1. InGaAs (18.75% In)/AlAsP (87.5% P) heterojunction, coherently strained to (001)-oriented GaAs: ML-HSE06 + spin-orbit coupling (remark: this method failed a lab check) barrier height for holes going from In0.1875Ga0.8125As to AlAs0.125P0.875 0.93 eV